Properties predicted by machine learning for known or invented materials (not calculations).

In0.5Al0.125Ga0.375As/InAs0.1875P0.8125 heterostructure, coherently strained to (001)-oriented In0.25Ga0.75As / ML-HSE06 + SOC (remark: this method failed a lab check) / electron barrier from the first layer into the second 0.05 eV
rhombohedral LaAlO3(01-12)/cubic La2Hf2O7(110) / ML-r2SCAN+rVV10 with HSE06 band edges / valence offset (film less substrate) 0.86 eV
In0.25Ga0.75As0.75Sb0.25/In0.75Al0.25P on GaAs(001) / ML-HSE06 + SOC (remark: this method failed a lab check) / electron barrier from the first layer into the second 0.36 eV
amorphous Ge0.3Si0.2Se0.41S0.09 / an ML model of a learned potential / density 3.68 g/cm³
W(110) on ZrO2-ended BaZrO3(001) (cubic perovskite structure) / ML-r2SCAN+rVV10 with HSE06 band edges / electron barrier 1.20 eV
monoclinic As2Te3(201)/cubic TaIr3(100) interface / ML-r2SCAN+rVV10 (remark: this method failed a lab check) / work of separation 3.10 J/m²
(0001) Li2HfAl surface in R-3m / ML-DFT (r2SCAN) / surface energy 0.65 J/m²
La8NAu4S3 in R-3m / ML-r2SCAN+rVV10 / shear modulus 25.2 GPa
Sr16NbAg4Rh8Au9 in P4/mmm / ML-DFT (r2SCAN) / predicted band gap 0.00 eV
Mg2CuF6 in P42/mnm / ML-HSE06, on the structure from r2SCAN+U / electronic permittivity 2.09
AgGe6F5 in Cmcm, Ge vacancy (V_Ge), Δμ at the growth limit of lowest defect ΔHf / ML-r2SCAN+rVV10 with HSE06 band edges (remark: further charges may be stable) / formation energy with Fermi level in mid gap 1.66 eV
Pm-3m RbMnF3(100) on P42/nmc Zn3P2(001) / ML-r2SCAN+rVV10 with HSE06 band edges / valence offset (film less substrate) -2.67 eV
amorphous Si0.54Al0.27Ca0.19O1.68 / ML-r2SCAN with HSE06's shift (remark: a learned potential made the glass; this method failed a lab check) / predicted Tauc gap 6.63 eV
P-4m2 AlInP2(100) [zincblende (110)] on Fm-3m ThO2(111) / ML-r2SCAN+rVV10 (remark: this method failed a lab check) / work of separation 1.34 J/m²
cubic CeO2(110)/rhombohedral RbLaSe2(10-14) / ML-r2SCAN+rVV10 with HSE06 band edges / valence offset (film less substrate) -2.04 eV
BaTi0.5Ge0.5O3/Ba0.5Sr0.5TiO3 heterostructure, coherently strained to (001)-oriented NdScO3 / an ML model of a dielectric-dependent hybrid + SOC (remark: this method failed a lab check) / electron barrier from the first layer into the second -0.77 eV
Ca10V6F in I-42m / ML-DFT (r2SCAN) / bulk modulus 29.7 GPa
MnPdPtZn in I-4m2, (100) surface / ML-DFT (r2SCAN) / work function 4.46 eV
amorphous Sn0.62Ge0.21W0.17O2.17 / ML-DFT (r2SCAN) (remark: a learned potential made the glass) / static dielectric constant 12.6
(011) MnRhGa surface in Ima2 / ML-DFT (r2SCAN) / adsorption energy of F by r2SCAN -1.24 eV
Pr2HfS5 in Pnma / ML-DFT (r2SCAN) / electron effective mass 0.72 electron masses
Mg2Ga7Hf2In3C3O2 in P4mm / ML-DFT (r2SCAN) / predicted band gap 0.00 eV
La2YTa2NO12 in C2/c / ML-HSEsol (remark: without LO-TO splitting) / highest zone-center phonon 1150 cm⁻¹
In dissolved in Pt at 700 K / ML-DFT (r2SCAN) / free energy of segregation to grain boundaries -0.17 eV